Estimates, from a fitted model

compound | ML-estimated E_g [electron-volts]
GdAl3O6 is 6.83
cubic Cr$_4$InCuSe$_{0.1}$S$_{7.9}$ (F$\bar{4}$3m) is 1.28
Al$_{0.9}$Ga$_{0.1}$As$_{0.68}$Sb$_{0.32}$ is 1.72
Se0.35Te0.65 is 0.76
tetragonal SnTe$_2$ (I$\bar{4}$2d) is 0.35
Ca5Y3V3Cl2O16 is 3.43
Fm-3m Fe0.03Mn0.97O is 3.70
ZnMoO3 is 1.50
Li2Zn3Te4 is 2.42
BeSiAs2 is 1.70
Na$_{1.6}$K$_{0.4}$Pt$_3$S$_4$ is 1.52
Ba0.85Sn0.15As is 0.62
InMo4S8 is 0.60
Cs3Nb8.55Ru0.45Te4O32 is 3.03
Sr$_9$TmSb$_7$ is 1.04
Ba2AsSbS5 is 1.95
Na$_2$In$_2$SiTe$_6$ is 1.76
Pnma Tl2TeSe3 is 1.11
In$_3$Tl$_2$CuS$_6$ is 1.75
BaSr$_{0.25}$La$_{1.75}$ZnO$_5$ is 4.68
cubic CsCr$_{0.17}$W$_{1.83}$O$_6$ (Fd$\bar{3}$m) is 2.69
Tb$_3$Si$_2$S$_8$Br is 2.89
KAs$_2$ is 1.23
Sm0.89Gd1.11O3 is 5.32
BaMnSb$_{1.6}$P$_{0.4}$ is 0.27
BaTiS$_{2.98}$O$_{0.02}$ is 0.30
Ba2ZnMoF6 is 2.33
Yb$_2$Zn$_2$SiO$_7$ is 4.14
Rb2TbAg3Se4 is 1.63
Cs$_2$SnBr$_{0.76}$Cl$_{5.24}$ is 4.14
La$_3$W(BrO$_2$)$_3$ is 3.58
Gd$_{1.98}$Y$_{0.02}$O$_3$ is 5.45